Q: What does ML-r2SCAN give for β-Ga2O3(-201) contacted by LaPb3?
A: The γ_int is -1.92 J m-2.

Task: estimate the ML-r2SCAN result for Si(111) contacted by VP.
Answer: γ_int 1.53 J m-2

Q: What does ML-r2SCAN give for YCu5 on BeTe(001)?
A: The γ_int is 0.08 J m-2.

Q: What does ML-r2SCAN give for AlGaN2(000-1) contacted by ScNi5?
A: The γ_int is 1.06 J m-2.